Machine-learning estimates for possibly hypothetical materials:

crystal, space group, case, functional, remark, ionization potential [eV]
Mg2Cd3SeS4, Cm, (010) surface, ML-r2SCAN+rVV10, -, 6.39
monoclinic C₂₀H₁₄, #4, (001) slab, ML-r2SCAN, -, 4.81
MnV(P2O7)2, P1, (120) surface, ML-r2SCAN+U, -, 8.28
CaAg(HAsO4)(AsO4)·2H2O, P21, (001) surface, ML-r2SCAN+rVV10, -, 6.73
monoclinic Ca₂Ac₂O₅, #15, (111̄) slab, ML-r2SCAN, -, 4.15
triclinic Cd₅GeSe₂S₄O, #2, (100) slab, ML-r2SCAN, -, 6.20
rhombohedral Ca₃Li₄O₅, #166, (101̄4) slab, ML-r2SCAN, -, 4.14
monoclinic BiSbTe₃, #10, (001) slab, ML-r2SCAN+rVV10, -, 5.28
monoclinic Cs₃H₄C₆N₄, #8, (313̄) slab, ML-r2SCAN, -, 5.07
rhombohedral Ti₃MgLa₂Ca₂O₁₂, #148, (112̄0) slab, ML-r2SCAN, -, 6.41
CaSnCl4, P4/nmm, (001) surface, ML-r2SCAN+rVV10, -, 6.78
Mg3V8CuO24, P312, (10-11) surface, ML-r2SCAN+rVV10, -, 7.75
orthorhombic Y₂CaS₄, #62, (100) slab, ML-r2SCAN, -, 5.50
rhombohedral HfCaN₂, #166, (0001) slab, ML-r2SCAN, -, 2.10
cubic zinc orthogermanate (Zn₂GeO₄), #227, (100) slab, ML-r2SCAN, -, 7.35
cubic ordered Sr₀.₂₅Ca₀.₇₅Cl₂, #221, (111) slab, ML-r2SCAN, -, 7.56
HgMoO4, C2/c, (11-1) surface, ML-r2SCAN, -, 7.60
Rb2PtS2, Immm, (001) surface, ML-r2SCAN, -, 1.64
monoclinic ZrCeN₂Te, #11, (112̄) slab, ML-r2SCAN, -, 4.87
Ra4La3NdBi2O8, C2/c, (100) surface, ML-r2SCAN+rVV10, 4f levels left out, 2.09
tetragonal In₃AgSb₂Te₂, #115, (001) slab, ML-r2SCAN+rVV10, -, 5.44
TbTeF, P213, (210) surface, ML-r2SCAN, 4f levels left out, 5.42
cubic beryllium telluride (BeTe), #205, (100) slab, ML-r2SCAN+rVV10, -, 5.42
tetragonal Al₂Cd₅Te₈, #119, (100) slab, ML-r2SCAN+rVV10, -, 5.52